Surrogate-model predictions for real and hypothetical materials

According to ML-r²SCAN, ScTa2S4 (space group Imm2) has an E_form of -1.53 eV per atom.
At the ML-r²SCAN level, Sc2Ag3Zn2 (space group Cmmm) shows an E_form of -0.22 eV per atom.
According to ML-r2SCAN+U+rVV10, orthorhombic P2MoO7 (space group Imm2) has an E_form of -2.29 eV per atom.
At the ML-r2SCAN+rVV10 level, Cs3Ra2S3I21Cl4 (space group P-1) shows an E_form of -0.79 eV per atom.
At the ML-r²SCAN level, monoclinic Ge2ON2 (space group Cc) shows an E_form of -0.57 eV per atom.
According to ML-r²SCAN, orthorhombic Cu2Bi15Pt (space group Cmmm) has an E_form of 0.06 eV per atom.
According to ML-r²SCAN, Sr6Ag3Zn (space group P21/m) has an E_form of -0.17 eV per atom.
At the ML-r²SCAN level, Nb2WIr9 (space group P4/mmm) shows an E_form of -0.56 eV per atom.
According to ML-r²SCAN, Ba3Rh8B6 (space group Fmmm) has an E_form of -0.55 eV per atom.
According to ML-HSE, orthorhombic Pd23CdF48 (space group Cmmm) has an E_form of -1.45 eV per atom.
At the ML-r²SCAN level, cubic La2OsIn (space group Fm-3m) shows an E_form of -0.22 eV per atom.
According to ML-r²SCAN, trigonal tricopper silicide (Cu3Si) (space group P-3c1) has an E_form of -0.03 eV per atom.